# Machine-learning estimates for materials that may not exist (not calculations)

[ML-r2SCAN] ordered Ta1.5Nb1.5V2Rh in Cmmm, No. 65: shear modulus = 79 GPa